Approximate values from a learned model for known or invented materials (not simulated directly)

With ML-r²SCAN, we obtain for Ta₃Cr₂MoPt₆ (Cmmm, #65) a Drude plasma frequency of 3.37 eV.
With ML-r²SCAN, we obtain for the (100) surface plane of LaAgIn₃ (I4mm, #107) a WF of 3.93 eV.